Machine-learning estimates for real and hypothetical materials (not calculations):

ML-r²SCAN gives CdSnF4 [Cmc21] a hole mass of 3.3 m_e.
ML-GGA-PBEsol gives the (10-12) surface plane of N5 Nb4 [P63/mmc, no. 194] a work function of 4.02 eV.
ML-r²SCAN predicts that a neutral nickel vacancy (V_{Ni}) in Au2 B6 Ni21 [Fm-3m, no. 225] (at the Ni-rich extreme) has a formation energy of 0.99 eV.
ML-r²SCAN+U+rVV10 gives a neutral fluorine vacancy (Vac_{F}) in F15 Li1 Ti1 V2 [R3c, no. 161] (at the F-rich extreme) a formation energy of 2.38 eV.